Q: What does ML-r²SCAN+rVV10 give for RuO2(110) on MoP(10-11)?
A: The Φ(RuO2) − Φ(MoP) is 1.15 eV.